Surrogate-model predictions

Calculations on CsCl (110) [Pm-3m]/Na<sub>2</sub>HgO<sub>2</sub> (110) [I4/mmm] with estimated r²SCAN+rVV10 yield a work of separation per unit area of 0.31 J/m².

With estimated r²SCAN+rVV10, we obtain for the Li (110)/zircon-structured YVO<sub>4</sub> (110) interface (remark: this method failed a lab check: a work of adhesion's change between two substrates) an interface separation energy of 1.3 J/m².

With estimated r²SCAN+rVV10, we obtain for VN (100) [Fm-3m]/HfH<sub>2</sub> (112) [I4/mmm] a work of separation per unit area of 2.38 J/m².

Calculations on HoRh (111) [Pm-3m]/MoO<sub>2</sub> (101) [P4<sub>2</sub>/mnm] with estimated r²SCAN+rVV10 yield a work of separation per unit area of 2.97 J/m².

With estimated r²SCAN+rVV10, we obtain for the Co (0001)/rock salt-structured HfN (001) interface (remark: this method has passed no lab check, and failed one on pairs that react) an interface separation energy of 3.33 J/m².

With estimated r²SCAN+rVV10, we obtain for ZnSnSb<sub>2</sub> (101) [I-42d]/CaCrO<sub>4</sub> (100) [I4<sub>1</sub>/amd] a work of separation per unit area of 0.53 J/m².

Calculations on BaNiO3(10-10) grown on AlPO4(0001) with estimated r²SCAN+rVV10 yield a work of separation per unit area of 1.7 J/m².

Calculations on the Pd (111)/molybdite-structured MoO<sub>3</sub> (100) interface with estimated r²SCAN+rVV10 (remark: this method failed a lab check: a work of adhesion's change between two substrates) yield an interface separation energy of 0.89 J/m².

With estimated r²SCAN+rVV10, we obtain for P63/mmc Ti2GaC(0001) on Pm-3m HoTl(110) a work of separation per unit area of 3.12 J/m².

With estimated r²SCAN+rVV10, we obtain for the Cu (001)/X2 oxyorthosilicate-structured Y<sub>2</sub>SiO<sub>5</sub> (−111) interface (remark: this method failed a lab check: a work of adhesion's change between two substrates) an interface separation energy of 1.06 J/m².

With estimated r²SCAN+rVV10, we obtain for Sr<sub>3</sub>BiN (100) [Pm-3m]/CaWO<sub>4</sub> (001) [I4<sub>1</sub>/a] a work of separation per unit area of 1.4 J/m².

Calculations on PtO<sub>2</sub> (100) [Pnnm]/NaI (100) [Fm-3m] with estimated r²SCAN+rVV10 yield a work of separation per unit area of 0.91 J/m².

With estimated r²SCAN+rVV10, we obtain for Ti<sub>2</sub>AlN (0001) [P6<sub>3</sub>/mmc]/Ga<sub>2</sub>Se<sub>3</sub> (010) [Cc] (remark: this method failed a lab check: work of separation) a work of separation per unit area of 2.77 J/m².

With estimated r²SCAN+rVV10, we obtain for ScTe (10-10) [P6<sub>3</sub>/mmc]/Sr (10-10) [P6<sub>3</sub>/mmc] a work of separation per unit area of 0.83 J/m².

Calculations on BiCuS<sub>2</sub> (001) [Pnma]/KAuO<sub>2</sub> (010) [Pmmm] with estimated r²SCAN+rVV10 yield a work of separation per unit area of 0.3 J/m².

With estimated r²SCAN+rVV10, we obtain for Cs2PtCl6(111) grown on CaZn2P2(0001) a work of separation per unit area of 0.39 J/m².

With estimated r²SCAN+rVV10, we obtain for Hf<sub>2</sub>Te (001) [C2/m]/YGa<sub>2</sub> (0001) [P6/mmm] a work of separation per unit area of 1.6 J/m².

Calculations on SrAu<sub>2</sub>O<sub>4</sub> (100) [I4<sub>1</sub>/a]/4H SiC (10-10) with estimated r²SCAN+rVV10 yield a work of separation per unit area of 4.27 J/m².

With estimated r²SCAN+rVV10, we obtain for the Nb (110)/antifluorite-structured Na<sub>2</sub>O (110) interface (remark: this method failed a lab check: a work of adhesion's change between two substrates) an interface separation energy of 1.7 J/m².

With estimated r²SCAN+rVV10, we obtain for YZn (110) [Pm-3m]/Sr<sub>2</sub>SnS<sub>4</sub> (010) [Ama2] (remark: this method failed a lab check: work of separation) a work of separation per unit area of 1.08 J/m².

Calculations on P-6m2 MoP(10-11) on R-3m Ti5Al2C3(0001) with estimated r²SCAN+rVV10 yield a work of separation per unit area of 4.54 J/m².

With estimated r²SCAN+rVV10, we obtain for Rh (111) [Fm-3m]/CrO<sub>2</sub> (101) [P4<sub>2</sub>/mnm] a work of separation per unit area of 2.42 J/m².

With estimated r²SCAN+rVV10, we obtain for TiAl (001) [P4/mmm]/NiSb (10-11) [P6<sub>3</sub>/mmc] a work of separation per unit area of 4.14 J/m².

With estimated r²SCAN+rVV10, we obtain for P6322 Ni3N(10-11) on Pmn21 Te2SO7(110) (remark: this method failed a lab check: work of separation) a work of separation per unit area of 1.73 J/m².